Surrogate-model predictions

Within ML-r²SCAN+rVV10, Pnma Ca2Si(001) on P2/c ZnWO4(010) is found to have a work of separation of 1.33 J/m².

BaWO4(101) (scheelite structure) covered by Sb(0001) was studied in ML-r²SCAN+rVV10 (remark: this method failed a lab check: a work of adhesion's change between two substrates), where its work of separation equals 0.25 J/m².

Within ML-r²SCAN+rVV10, a Ru2Si(100)/ZrW2(100) stack is found to have a work of separation of 6.06 J/m².

Within ML-r²SCAN+rVV10, Fm-3m Ag(100) on P-6m2 MoP(0001) is found to have a work of separation of 3.12 J/m².

KTaO3(110) (cubic perovskite structure) covered by Pb(001) was studied in ML-r²SCAN+rVV10 (remark: this method failed a lab check: a work of adhesion's change between two substrates), where its work of separation equals 0.43 J/m².

Within ML-r²SCAN+rVV10, a Co2MnGe(110)/CuAu3(111) stack is found to have a work of separation of 2.84 J/m².

Within ML-r²SCAN+rVV10, a PrB6(111)/TmTl(110) stack is found to have a work of separation of 1.94 J/m².

a Co2MnSn(110)/CoAl(110) stack was studied in ML-r²SCAN+rVV10, where its work of separation equals 3.91 J/m².

a LaPt2(100)/Pt2Si(112) stack was studied in ML-r²SCAN+rVV10, where its work of separation equals 3.22 J/m².

a ZrSi2(001)/RbPrSe2(0001) stack was studied in ML-r²SCAN+rVV10 (remark: this method failed a lab check: work of separation), where its work of separation equals 0.37 J/m².

an In(110)/ScAl3(110) stack was studied in ML-r²SCAN+rVV10, where its work of separation equals 1.84 J/m².

Within ML-r²SCAN+rVV10, P63/mcm Hf5Si3(10-10) on I4/mmm TiAl3(001) is found to have a work of separation of 3.86 J/m².

a BaSe3(100)/BaGeF6(11-20) stack was studied in ML-r²SCAN+rVV10, where its work of separation equals 0.27 J/m².

Pbcn Mo2C(101) on Fm-3m LiCl(100) was studied in ML-r²SCAN+rVV10 (remark: this method failed a lab check: work of separation), where its work of separation equals 0.89 J/m².

a HfC(100)/Ba2ZnSb2(010) stack was studied in ML-r²SCAN+rVV10 (remark: this method failed a lab check: work of separation), where its work of separation equals 0.81 J/m².

a SrSn(010)/TiSe(10-10) stack was studied in ML-r²SCAN+rVV10, where its work of separation equals 0.6 J/m².